Machine-learning estimates, not calculations

crystal	symmetry	case	method	remark	0/-1 level below the conduction band minimum [eV]
monoclinic HfO2	P21/c	1NN complex of the P-on-Hf substitution with the Ta-on-Hf substitution	ML-HSE06	shallow levels aren't counted	0.96